# ML estimates for materials that may not exist (not first-principles results)

* CaCrIn5 (P4/mmm): ML-r2SCAN opaque-surface solar absorptance α_sol 31 %
* Nb12V6Cu2Pd3Rh (I4/mmm): ML-r2SCAN opaque-surface solar absorptance α_sol 34 %
* Nb3WCr8 (Cmmm): ML-r2SCAN opaque-surface solar absorptance α_sol 39 %
* Li5SmSc2Sb3 (P-62m): ML-r2SCAN opaque-surface solar absorptance α_sol 60 %
* RuVTe3 (P21/m): ML-r2SCAN+rVV10 opaque-surface solar absorptance α_sol 55 %
* CaCuZnSi2 (I-4m2): ML-r2SCAN opaque-surface solar absorptance α_sol 50 %
* Sc2MoZn5C2 (P4/mbm): ML-r2SCAN opaque-surface solar absorptance α_sol 46 %
* La3PtMn11 (P4/mmm): ML-r2SCAN opaque-surface solar absorptance α_sol 42 %
* MgSiMo (P-42m): ML-r2SCAN opaque-surface solar absorptance α_sol 50 %
* In2Ga3Co2P3 (Cmmm): ML-r2SCAN opaque-surface solar absorptance α_sol 46 %
* SrY2Ti5BiB9C2 (P4/mmm): ML-r2SCAN opaque-surface solar absorptance α_sol 49 %
* SnNiAs2 (Fmm2): ML-r2SCAN opaque-surface solar absorptance α_sol 43 %
* LaNiAuSi5 (Imm2): ML-r2SCAN opaque-surface solar absorptance α_sol 40 %
* Zn3Cu (Cmmm): ML-r2SCAN opaque-surface solar absorptance α_sol 18 %
* Pd5SrBi (P4/mmm): ML-r2SCAN opaque-surface solar absorptance α_sol 42 %
* SrIr4La (P4/mmm): ML-r2SCAN opaque-surface solar absorptance α_sol 38 %
* Hf2NbAl (P4/mmm): ML-r2SCAN opaque-surface solar absorptance α_sol 43 %
* LaPt3 (Pm-3m): ML-r2SCAN opaque-surface solar absorptance α_sol 48 %
* Zr5CuSi4 (P4/mmm): ML-r2SCAN opaque-surface solar absorptance α_sol 45 %
* SrMn2Al9 (I41/amd): ML-r2SCAN opaque-surface solar absorptance α_sol 35 %
* CaNiGa3Al (Pmma): ML-r2SCAN opaque-surface solar absorptance α_sol 39 %
* Y3Rh2Pt (I-4): ML-r2SCAN opaque-surface solar absorptance α_sol 42 %
* Ca5Zn2Cu2Ag3Ir (P-3m1): ML-r2SCAN opaque-surface solar absorptance α_sol 32 %
* LaCuGa3 (I4mm): ML-r2SCAN opaque-surface solar absorptance α_sol 38 %
* ZrRhPtAu (Pmmm): ML-r2SCAN opaque-surface solar absorptance α_sol 42 %
* Ti5Mg4 (C2/m): ML-r2SCAN opaque-surface solar absorptance α_sol 39 %
* Ba3CaZn3 (Cmcm): ML-r2SCAN opaque-surface solar absorptance α_sol 36 %
* Ba2Cd3Sn (Fmmm): ML-r2SCAN opaque-surface solar absorptance α_sol 45 %
* BaPtGa3 (Cmcm): ML-r2SCAN opaque-surface solar absorptance α_sol 39 %
* SrAu2Mg2 (I4/mmm): ML-r2SCAN opaque-surface solar absorptance α_sol 25 %
* SrLaGa2Te2Pb (P-4m2): ML-r2SCAN opaque-surface solar absorptance α_sol 55 %
* CaAu2Si (Cmcm): ML-r2SCAN opaque-surface solar absorptance α_sol 45 %